Estimates, from a fitted model

Columns: ML-estimated thermal conductivity [W/(m K)]; ML-estimated melting point [K]; ML-estimated Debye temperature [K]; ML-estimated formation energy [eV/atom]
K4PbCl6 0.69 828 182 -1.92
CoAl2S4 3.04 1499 391 -1.15
ZnGeF6 4.56 910 370 -2.74
Sn0.4Si0.6Se2 1.63 952 180 -0.50
HoGaO3 6.7 2112 495 -3.14
DyCuGe2 (P4/nmm) 18.7 1303 323 -0.61
BaMg2As2 4.95 1770 318 -1.09
TlO 1.95 970 164 -0.78